Machine-learning estimates, not calculations

compound & theory & remark & ideal work of separation [J/m2] \\
\hline
Pnma LaGaO3(001) on P-4m2 AlInP2(112) [zincblende (110)] & ML-predicted r²SCAN+rVV10 & - & 1.8 \\
monoclinic Pd7Se2 (001)/cubic Pd (100) junction & ML-predicted r²SCAN+rVV10 & - & 3.01 \\
cubic CdSe (110)/cubic CuCl (110) junction & ML-predicted r²SCAN+rVV10 & - & 0.33 \\
cubic AlSb (110)/rhombohedral ZnSnF6 (11-20) junction & ML-predicted r²SCAN+rVV10 & - & 1.09 \\
cubic Al (111)/TaN (10-10) (P-62m) junction & ML-predicted r²SCAN+rVV10 & - & 3.33 \\
rhombohedral NaN3 (01-12)/monoclinic Zn2V2O7 (021) junction & ML-predicted r²SCAN+rVV10 & - & 0.29 \\
cubic LiZn (100)/cubic VN (100) junction & ML-predicted r²SCAN+rVV10 & - & 1.38 \\
Ni (111)/Ta-ended Ta2N (10−11) & ML-predicted r²SCAN+rVV10 & this method has passed no lab check, and failed one on pairs that react & 4.74 \\